Properties predicted by machine learning for possibly hypothetical materials (not calculations):

According to ML-r2SCAN, As2CH2 (P-3m1) has a resistivity at 300 K of 29.9 μΩ cm.

At the ML-r2SCAN level, TmMgS2 (Fd-3m, No. 227) shows a resistivity at 300 K of 36.5 μΩ cm.

At the ML-r2SCAN level, HfMnSnAu6 (I4mm) shows a resistivity at 300 K of 22.2 μΩ cm.

According to ML-PBEsol, BaPd2Cu3 (P6/mmm, No. 191) has a resistivity at 300 K of 9.5 μΩ cm.

According to ML-PBEsol+SOC, HfZrTi6V10Ga6 (P2/m, No. 10) has a resistivity at 300 K of 184 μΩ cm.

According to ML-r2SCAN, Bi3BP2Pd9 (I-4m2, No. 119) has a resistivity at 300 K of 41.3 μΩ cm.

According to ML-PBEsol, AlRuO3 (P-421m) has a resistivity at 300 K of 40.0 μΩ cm.

At the ML-PBEsol+SOC level, Ag3Tl2O2 (R-3m, No. 166) shows a resistivity at 300 K of 47 μΩ cm.